Learned estimates of DFT results for materials that may not exist (not first-principles results).

ML-r2SCAN and HSE06 gives Ba2CuUO6 [I4/mmm] a static dielectric constant of 18.1.

ML-r2SCAN and r2SCAN+rVV10 predicts that Rb3InS3 [P21/c] has a static dielectric constant of 8.0.

ML-r2SCAN and r2SCAN+rVV10 predicts that orthorhombic W<sub>9</sub>Ag<sub>2</sub>Al<sub>2</sub>Y<sub>6</sub>O<sub>40</sub> [F222, #22] has a static dielectric constant of 11.5.

ML-PBE0 gives trigonal CaAs<sub>2</sub>O<sub>6</sub> [P-31m, #162] a static dielectric constant of 9.6.

ML-r2SCAN gives MgBeSiO4 [Cmcm] a static dielectric constant of 7.7.

ML-r2SCAN predicts that orthorhombic BeZnSe<sub>2</sub> [Pna2<sub>1</sub>, #33] has a static dielectric constant of 8.6.

ML-r2SCAN and r2SCAN+rVV10 predicts that tetragonal ZnHgTe<sub>2</sub> [I-42d, #122] has a static dielectric constant of 15.4.

ML-r2SCAN+U, with HSE06's ε∞ gives rhombohedral Ni<sub>2</sub>CdSeO<sub>6</sub> [R3, #146] a static dielectric constant of 11.2.

ML-r2SCAN gives Ca2GaTaO6 [P21/c] a static dielectric constant of 23.9.

ML-r2SCAN and HSE06 predicts that monoclinic IrSr<sub>3</sub>O<sub>6</sub> [P2<sub>1</sub>/c, #14] has a static dielectric constant of 16.6.

ML-r2SCAN predicts that Na4ZnO3 [Cc] has a static dielectric constant of 8.6.

ML-r2SCAN and r2SCAN+rVV10 gives orthorhombic GaPtNaO<sub>4</sub> [Imma, #74] a static dielectric constant of 8.7.

ML-r2SCAN gives monoclinic V<sub>2</sub>Sr<sub>3</sub>Na<sub>6</sub>Se<sub>15</sub>S<sub>8</sub> [P2<sub>1</sub>, #4] a static dielectric constant of 10.9.

ML-r2SCAN+U predicts that rhombohedral NbCoCa<sub>2</sub>O<sub>6</sub> [R-3m, #166] has a static dielectric constant of 36.1.

ML-r2SCAN+U and HSE06 predicts that orthorhombic Fe<sub>5</sub>Cr<sub>5</sub>O<sub>24</sub> [Pbcn, #60] has a static dielectric constant of 11.1.

ML-r2SCAN and r2SCAN+rVV10 gives tetragonal In<sub>2</sub>TeS<sub>2</sub> [I4<sub>1</sub>md, #109] a static dielectric constant of 8.4.

ML-r2SCAN gives orthorhombic Ca<sub>3</sub>SiH<sub>2</sub> [Cmcm, #63] a static dielectric constant of 22.1.

ML-HSE06 predicts that rhombohedral Nb<sub>2</sub>Ti<sub>2</sub>AcLi<sub>3</sub>O<sub>12</sub> [R3, #146] has a static dielectric constant of 68.

ML-r2SCAN predicts that triclinic K<sub>3</sub>HSe<sub>2</sub>O<sub>8</sub> [P-1, #2] has a static dielectric constant of 6.53.

ML-r2SCAN predicts that monoclinic Bi<sub>2</sub>Cd<sub>2</sub>O<sub>2</sub>Se<sub>3</sub> [C2/m, #12] has a static dielectric constant of 54.8.

ML-r2SCAN predicts that Ca5Ti2Be6N10 [P21] has a static dielectric constant of 15.6.

ML-r2SCANh gives LiZnGe4P5 [P-1] a static dielectric constant of 14.4.

ML-r2SCAN and HSE06 gives Mg2GeO4 [Imma] a static dielectric constant of 8.6.

ML-r2SCAN gives Cr2ZrO8 [Pmn21] a static dielectric constant of 12.7.

ML-r2SCAN gives monoclinic K<sub>4</sub>O<sub>3</sub>H<sub>3</sub>Br [P2<sub>1</sub>/m, #11] a static dielectric constant of 6.49.

ML-r2SCAN+U predicts that rhombohedral SnCoF<sub>6</sub> [R-3, #148] has a static dielectric constant of 5.21.

ML-r2SCAN+U and HSE06 predicts that tetragonal NbNi<sub>3</sub>O<sub>6</sub> [I4<sub>1</sub>md, #109] has a static dielectric constant of 20.3.

ML-PBEsol+U gives Na5YO4 [P-4] a static dielectric constant of 8.0.

ML-r2SCAN gives monoclinic AgNaK<sub>2</sub>P<sub>6</sub> [Pc, #7] a static dielectric constant of 10.1.

ML-r2SCAN predicts that rhombohedral Fe<sub>3</sub>GaH<sub>4</sub>O<sub>8</sub> [R3m, #160] has a static dielectric constant of 12.9.

ML-r2SCAN gives orthorhombic ZnMg<sub>2</sub>O<sub>3</sub> [Cmc2<sub>1</sub>, #36] a static dielectric constant of 6.6.

ML-r2SCAN and r2SCAN+rVV10 gives monoclinic CuNb<sub>2</sub>YLi<sub>2</sub>Na<sub>4</sub>I<sub>18</sub> [C2/m, #12] a static dielectric constant of 10.7.